Approximate values: calculated results with some random noise added.

Turning to monolayer BN stacked on monolayer PtSeTe, the approximate r2SCAN+rVV10 with HSE06 band edges electron barrier from the lower sheet into the upper amounts to about 2.55 eV.
The approximate r2SCAN+rVV10 with HSE06 band edges data give the electron barrier from the lower sheet into the upper for monolayer GaS stacked on monolayer BiBrTe as about 0.9 eV.
For the electron barrier from the lower sheet into the upper for monolayer ZrSe2 stacked on monolayer WSTe (remark: unreliable, as it has next to no gap), the approximate r2SCAN+rVV10 with HSE06 band edges value is about -1.8 eV.
The approximate r2SCAN+rVV10 with HSE06 band edges value of the electron barrier from the lower sheet into the upper for monolayer HfS2 stacked on monolayer GeBi2Te4 is about -0.14 eV.
Within the approximate r2SCAN+rVV10 with HSE06 band edges approximation, the electron barrier from the lower sheet into the upper for Mo0.25W0.75S2 on MoTeS takes the value about 0.60 eV.
The electron barrier from the lower sheet into the upper that approximate r2SCAN+rVV10 with HSE06 band edges assigns to monolayer PtSeTe stacked on monolayer WSeS is -0.16 eV.
Our approximate r2SCAN+rVV10 with HSE06 band edges estimate of the electron barrier from the lower sheet into the upper for monolayer PtSe2 stacked on monolayer BiTeI is about 0.87 eV.
We consider monolayer PtTeS stacked on monolayer WSe2 (remark: unreliable, as it has next to no gap), for which the approximate r2SCAN+rVV10 with HSE06 band edges electron barrier from the lower sheet into the upper is about -1.5 eV.
Q: What is the approximate r2SCAN+rVV10 with HSE06 band edges electron barrier from the lower sheet into the upper for monolayer PtTeSe stacked on monolayer Sb2Te3? A: -0.4 eV.
With approximate r2SCAN+rVV10 with HSE06 band edges, the electron barrier from the lower sheet into the upper for GaSe on Bi2Se3 is 1.84 eV.
As for monolayer SnS stacked on monolayer WSTe, the electron barrier from the lower sheet into the upper with approximate r2SCAN+rVV10 with HSE06 band edges comes out at about -0.24 eV.
Modelling monolayer WTeSe stacked on monolayer PtSSe with approximate r2SCAN+rVV10 with HSE06 band edges, one finds that the electron barrier from the lower sheet into the upper is -0.03 eV.
